Formula & Space group & Case & Method & Remark & Result \\
\hline
Fe$_{6}$Co$_{5}$SiB$_{4}$ & P4mm & - & ML-DFT (r2SCAN) & - & resistivity at 300 K 33 μΩ cm \\
silver aluminum sulfide & P$\bar{4}$m2 & Ni$_{\mathrm{Ag}}$ defect & ML-hybrid DFT (HSE06) & further charges may be stable & transition level above valence band (+1/0) 0.9 eV \\
bilayer HfNBr & - & - & ML-r2SCAN+rVV10 & this method failed a lab check & work of separation 0.25 J/m² \\
CaGaSi4 & I-4m2 & - & ML-DFT (r2SCAN) & - & resistivity at 300 K 23 μΩ cm \\
Immm RbO(011) on I4/mmm Ba2ZnN2(110) & - & - & ML-r2SCAN+rVV10 with HSE06 band edges & - & valence offset (film less substrate) -0.6 eV \\
Si₇H₁₉Cl₂CuB₃ & P1̄ & - & ML-r2SCAN+rVV10 & - & estimated band gap 3.0 eV \\
LaPtSb & P-6m2 & - & ML-r2SCAN+rVV10 & without LO-TO splitting & highest zone-center phonon frequency 175 cm⁻¹ \\
ordered Al$_{0.5}$Ga$_{0.5}$Zn$_{2}$ & F$\bar{4}$3m & - & ML-DFT (r2SCAN) & - & estimated band gap 0.0 eV \\
scandium platinum germanide ScPt$_{5}$Ge & P4/mmm & (113) face & ML-DFT (r2SCAN) & - & work function 5.0 eV \\
MoS$_{2}$(0001) (R3m)/NaTlO$_{2}$(10$\bar{1}$1) (R$\bar{3}$m) & - & - & ML-r2SCAN+rVV10 with HSE06 band edges & - & valence offset (film less substrate) 0.5 eV \\
C$_{15}$H$_{12}$O$_{5}$ & P$\bar{1}$ & - & ML-r2SCAN+rVV10 & - & formation energy -0.3 eV per atom \\
La$_{7}$Mg$_{6}$AlCu$_{3}$Si$_{6}$ & Cmmm & - & ML-DFT (r2SCAN) & - & formation energy -0.5 eV per atom \\
Pt$_{7}$Cu/AlGaAs$_{2}$(001) Schottky contact & - & - & ML-r2SCAN with HSE06 band edges & this method failed a lab check & electron barrier 1.0 eV \\
BeInGaTe$_{2}$Se$_{2}$ & P2 & - & ML-r2SCAN and r2SCAN+rVV10 & - & static dielectric constant 11 \\
P$_{2}$V & P$\bar{3}$m1 & - & ML-DFT (r2SCAN) & - & shear modulus 100 GPa \\
Ba$_{2}$CaMg$_{3}$H$_{9}$I$_{3}$ & C2/c & (110) face & ML-DFT (r2SCAN) & - & ionization potential 5.7 eV \\